Properties predicted by machine learning (not first-principles results).

We ran ML-r²SCAN on a (210)-oriented ZrPdSi surface (Pnma) and found that its E_ads(S) from r2SCAN is -2.34 eV.
We ran an ML model of the study of adsorption in HSE06 (starting from r²SCAN's structures) on a (101)-oriented BaCaTi2O6 surface (P4/mmm) and found that its HSE06 ΔE_ads(H) is -0.12 eV.
We ran ML-r²SCAN on a (11-21)-oriented dinickel phosphide surface (P-62m) and found that its energy of adsorption of NH3 (r²SCAN meta-GGA) is -0.92 eV.
When the (100) surface of MgInCu6Pd6Au2 (C2/m) is calculated with ML-RPBE, the ΔE_H (RPBE) is -0.13 eV.
When the (0001) surface of Zr2Ga3B4 (P63/mmc) is calculated with an ML model of the study of adsorption in HSE06+D4 (starting from r²SCAN's structures), the HSE06-D4 adsorption energy of OH is -0.45 eV.
When the (101) surface of Sr3NiRu2 (Cmcm) is calculated with ML-RPBE, the ΔE_ads(N2) at the RPBE level is -0.72 eV.
When a (001)-oriented Ti2MoSi6 surface (Fddd) is calculated with an ML model of the study of adsorption in HSE06 (starting from r²SCAN's structures), the E_ads of CO (HSE06) is -1.99 eV.
We ran ML-r²SCAN on a (011)-oriented MnAg3HgRu7 surface (C2) and found that its energy of adsorption of H2O (r²SCAN meta-GGA) is -0.53 eV.